Machine-learned estimates follow: all values approximate what the named method would give, and none is a calculation or measurement. Some random noise has been added.

According to ML-estimated HSE06, the binding energy for neutral defects (positive if bound) for a Pt substitutional complexed with interstitial Ru in elemental silicon-I equals about 1.90 eV.
Checked the ML-estimated HSE06 cumulative binding energy for the BeMgV complex in diamond cubic Si (Fd-3m) (remark: all defects neutral) and got about 3.86 eV.
The ML-estimated HSE06 result for the binding energy (positive if they attract) (between neutral defects) of a scandium–sulfur defect pair (Sc_Ge–S_i) in zincblende SiGe (F-43m, #216, long-range-ordered alloy) is 2.3 eV.
For a system consisting of a defect pair of a Br atom occupying a Si lattice site and a Sc interstitial in zinc blende Si0.5Ge0.5 (#216, ordered arrangement of the alloy atoms), the ML-estimated HSE06 Eb (positive if bound) for neutral pair from neutral constituents is 2.6 eV.
Estimated binding energy of the complex for neutral defects (positive = bound) for the Ti interstitial complexed with a substitutional Ti atom in diamond-cubic Ge (Fd-3m, no. 227) (ML-estimated HSE06): 1.53 eV.
Question: For the complex formed when an interstitial sodium atom joins a cluster of one S substituted next to a vacancy in diamond-cubic Ge (Fd-3m), what is the incremental binding energy (separate cluster and interstitial minus the combined complex, all neutral) in ML-estimated HSE06? Answer: 1.8 eV.
According to ML-estimated HSE06, the pair binding energy for neutral defects (positive = bound) for an interstitial Fe atom neighboring an interstitial Li atom in zinc-blende Si0.5Ge0.5 (#216, compositionally ordered alloy) equals 0.8 eV.
Question: For Ag on Si's site next to interstitial vanadium in diamond cubic Si (Fd-3m), what is the E<sub>bind</sub> (neutral defects, positive = bound) in ML-estimated HSE06? Answer: 2.3 eV.
